A fitted model's guesses for materials that may not exist (not simulated directly).

ML-DFT (r2SCAN) run on Al4ScZr (F-43m, No. 216) finished: volume = 17.6 Å³ per atom
ML-DFT (r2SCAN) run on Cu4Hf3MgRuZn2 (Imm2, No. 44) finished: volume = 15.3 Å³ per atom